Estimates for ideal, clean interfaces

C2/m Hf2Te(001)/I4/mmm Sr2ZnN2(001) stack
functional: surrogate r2SCAN+rVV10
remark: this method failed a lab check: work of separation
work per unit area to separate the interface into two free surfaces: 1.35 J/m2

P-3m1 SrMg2Bi2(0001)/P63mc CdSe(0001)A stack
functional: surrogate r2SCAN+rVV10
work per unit area to separate the interface into two free surfaces: 1.03 J/m2

Pm-3n V3Si(110)/P63/mmc La(0001) stack
functional: surrogate r2SCAN+rVV10
work per unit area to separate the interface into two free surfaces: 2.93 J/m2

P-6m2 WC(10-11) on C2/m CoGe(001)
functional: surrogate r2SCAN+rVV10
work per unit area to separate the interface into two free surfaces: 4.07 J/m2

I4/m Zr5Te4(110)/Pnnm Pd2B(101) stack
functional: surrogate r2SCAN+rVV10
work per unit area to separate the interface into two free surfaces: 1.86 J/m2

P-3m1 PtSe2(0001)/Cmcm HfGe2(010) stack
functional: surrogate r2SCAN+rVV10
work per unit area to separate the interface into two free surfaces: 1.23 J/m2

Fm-3m TiN(100)/R-3m GaGeTe(0001) stack
functional: surrogate r2SCAN+rVV10
remark: this method failed a lab check: work of separation
work per unit area to separate the interface into two free surfaces: 0.51 J/m2

Fm-3m Au(100) on Fm-3m HgF2(111)
functional: surrogate r2SCAN+rVV10
remark: this method failed a lab check: work of separation
work per unit area to separate the interface into two free surfaces: 0.9 J/m2